Surrogate-model predictions

Crystal, Space group, System, Functional, Remark, Result
2H-WSe2, P63/mmc, "O_Se substitution next to an extra, interstitial chromium atom", ML-HSE06, -, binding energy in the neutral charge state 0.21 eV
zinc-blende CdTe, F-43m, nearest-neighbor pair of La in place of one Cd atom and a F atom occupying a Te site, surrogate HSE06, -, binding energy (positive if they attract) (F_Te(-1) + La_Cd(+1) → F_Te–La_Cd(0)) 1 eV
m-ZrO2, -, nearest-neighbor pair of substitutional W on the Zr sublattice and I substituting for O, ML-estimated HSE06, shallow levels aren't counted, thermodynamic +5/+3 level above the valence band 0.35 eV
Y2O3, -, "mobile interstitial Hf in the +4 charge state, bixbyite", ML-estimated r2SCAN, -, activation energy for migration 2.06 eV
zinc-blende SiGe, -, "F_Ge substitutional defect adjacent to an extra Be atom between lattice sites, an ordered alloy", ML-estimated HSE06, shallow levels aren't counted, ε(+2/+1) referenced to the valence band edge 0.1 eV
silicon, -, "extra, interstitial Mn atom beside a Cu_i interstitial", estimated HSE06, shallow levels aren't counted, +1/0 charge-state transition energy above the VBM 0.7 eV
α-quartz SiO2, -, Mg_Si-Sb_Si complex, surrogate HSE06, shallow levels aren't counted, ε(+2/+1) referenced to the valence band edge 0.21 eV
SiC, F-43m, "Ba migration by the vacancy mechanism, 3C, on Si's site, paired with a vacancy of Si, charge +2", ML-predicted r2SCAN, -, migration barrier 5.92 eV